Surrogate-model predictions

{"formula": "Im-3m Ta(110) on R-3m MgCN2(11-20)", "xc": "ML-r²SCAN+rVV10", "remark": "this method failed a lab check: work of separation", "ideal work of separation (W_sep) [J/m2]": 1.5}
{"formula": "rhombohedral SrSn2As2 (0001)/cubic CdSe (110)", "xc": "ML-r²SCAN+rVV10", "remark": "this method failed a lab check: work of separation", "ideal work of separation (W_sep) [J/m2]": 0.3}